Surrogate-model predictions

ZnTe(110) deposited on ErNiSb(110)
functional: ML-estimated r2SCAN+rVV10
work per unit area to separate the interface into two free surfaces: 1.5 J m-2

Sb<sub>2</sub>Te(0001) deposited on CoAl(111)
functional: ML-estimated r2SCAN+rVV10
work per unit area to separate the interface into two free surfaces: 2.8 J m-2

hexagonal ZnS(10-10) [4H polytype] deposited on LaCuO<sub>2</sub>(01-12)
functional: ML-estimated r2SCAN+rVV10
work per unit area to separate the interface into two free surfaces: 0.8 J m-2

NbP(001) deposited on KBiS<sub>2</sub>(11-20)
functional: ML-estimated r2SCAN+rVV10
remark: this method failed a lab check: work of separation
work per unit area to separate the interface into two free surfaces: 1.9 J m-2

Zr(0001) on CaZrO3(001) (orthorhombic perovskite structure)
functional: ML-estimated r2SCAN+rVV10
remark: this method failed a lab check: a work of adhesion's change between two substrates
reversible work per unit area to separate the interface into two free surfaces: 2.2 J m-2

ZrTe(10-10) deposited on Ta(100)
functional: ML-estimated r2SCAN+rVV10
work per unit area to separate the interface into two free surfaces: 1.8 J m-2

AcH<sub>2</sub>(110) deposited on K<sub>3</sub>Sb(10-10)
functional: ML-estimated r2SCAN+rVV10
remark: this method failed a lab check: work of separation
work per unit area to separate the interface into two free surfaces: 0.5 J m-2

YNi<sub>2</sub>(111) deposited on MgBr<sub>2</sub>(0001)
functional: ML-estimated r2SCAN+rVV10
remark: this method failed a lab check: work of separation
work per unit area to separate the interface into two free surfaces: 0.4 J m-2

ZrB<sub>2</sub>(10-11) deposited on Ca(110)
functional: ML-estimated r2SCAN+rVV10
work per unit area to separate the interface into two free surfaces: 1.9 J m-2

TiH<sub>2</sub>(101) deposited on InNbO<sub>4</sub>(010)
functional: ML-estimated r2SCAN+rVV10
remark: this method failed a lab check: work of separation
work per unit area to separate the interface into two free surfaces: 1.6 J m-2

K(110) deposited on Pt(110)
functional: ML-estimated r2SCAN+rVV10
work per unit area to separate the interface into two free surfaces: 1.9 J m-2

Pnma IrSi(010) on P63/mmc C(0001)
functional: ML-estimated r2SCAN+rVV10
work per unit area to separate the interface into two free surfaces: 0.4 J m-2

PtIn<sub>2</sub>(110) deposited on Os(0001)
functional: ML-estimated r2SCAN+rVV10
work per unit area to separate the interface into two free surfaces: 3.2 J m-2

CuZn(110) bonded to Ti-terminated TiB<sub>2</sub>(0001) (aluminium diboride type)
functional: ML-estimated r2SCAN+rVV10
remark: this method has passed no lab check, and failed one on pairs that react
reversible work per unit area to separate the interface into two free surfaces: 4.1 J m-2

Zr<sub>2</sub>Si(101) deposited on Ta<sub>3</sub>B<sub>2</sub>(111)
functional: ML-estimated r2SCAN+rVV10
work per unit area to separate the interface into two free surfaces: 4.3 J m-2

NaAlF<sub>4</sub>(010) deposited on Sb<sub>2</sub>TeSe<sub>2</sub>(0001)
functional: ML-estimated r2SCAN+rVV10
work per unit area to separate the interface into two free surfaces: 0.2 J m-2

YIr<sub>2</sub>(100) deposited on NdCd(100)
functional: ML-estimated r2SCAN+rVV10
work per unit area to separate the interface into two free surfaces: 4 J m-2

Cmcm Zr3AlN(001) on Pbam Ru5Si3(010)
functional: ML-estimated r2SCAN+rVV10
work per unit area to separate the interface into two free surfaces: 4.2 J m-2

TaNi<sub>3</sub>(010) deposited on Cu(110)
functional: ML-estimated r2SCAN+rVV10
work per unit area to separate the interface into two free surfaces: 4.2 J m-2

Pm-3m NbIr3(100) on Pm-3m CuAu3(110)
functional: ML-estimated r2SCAN+rVV10
work per unit area to separate the interface into two free surfaces: 3.7 J m-2

ZrNi<sub>3</sub>(10-10) deposited on Ga(111)
functional: ML-estimated r2SCAN+rVV10
work per unit area to separate the interface into two free surfaces: 3.2 J m-2

NbAu<sub>2</sub>(10-10) deposited on Pt<sub>2</sub>Si(100)
functional: ML-estimated r2SCAN+rVV10
work per unit area to separate the interface into two free surfaces: 4 J m-2

Ga<sub>3</sub>PO<sub>7</sub>(11-20) deposited on Li<sub>3</sub>Sb(100)
functional: ML-estimated r2SCAN+rVV10
work per unit area to separate the interface into two free surfaces: 3.2 J m-2

NiAl(111) deposited on LaMg<sub>2</sub>(111)
functional: ML-estimated r2SCAN+rVV10
work per unit area to separate the interface into two free surfaces: 3 J m-2

LaSn<sub>3</sub>(110) deposited on WB(001)
functional: ML-estimated r2SCAN+rVV10
work per unit area to separate the interface into two free surfaces: 2.1 J m-2

Cu<sub>2</sub>ZnSnS<sub>4</sub>(100) deposited on Cs<sub>2</sub>TeBr<sub>6</sub>(100)
functional: ML-estimated r2SCAN+rVV10
work per unit area to separate the interface into two free surfaces: 0.2 J m-2

NiAl(110) deposited on CaGa<sub>4</sub>O<sub>7</sub>(110)
functional: ML-estimated r2SCAN+rVV10
remark: this method failed a lab check: work of separation
work per unit area to separate the interface into two free surfaces: 2 J m-2

HgIn(10-14) deposited on SnWO<sub>4</sub>(010)
functional: ML-estimated r2SCAN+rVV10
remark: this method failed a lab check: work of separation
work per unit area to separate the interface into two free surfaces: 0.5 J m-2

Pnma NiSi(111) on P63/mmc Hf(10-11)
functional: ML-estimated r2SCAN+rVV10
work per unit area to separate the interface into two free surfaces: 5.1 J m-2

monoclinic ZrO<sub>2</sub>(11-1) deposited on CaO(100)
functional: ML-estimated r2SCAN+rVV10
work per unit area to separate the interface into two free surfaces: 1 J m-2

K(110) deposited on SiC(110) (F-43m)
functional: ML-estimated r2SCAN+rVV10
remark: this method failed a lab check: work of separation
work per unit area to separate the interface into two free surfaces: 1.1 J m-2

YbPd(111) deposited on LaCu<sub>2</sub>(0001)
functional: ML-estimated r2SCAN+rVV10
work per unit area to separate the interface into two free surfaces: 2.8 J m-2